Ce5Y3N8 [R-3m]; ML-r²SCAN; elastic constant (C13): 89 GPa
thallium periodate (TlIO4) [I41/a]; ML-r²SCAN; elastic constant (C13): 22 GPa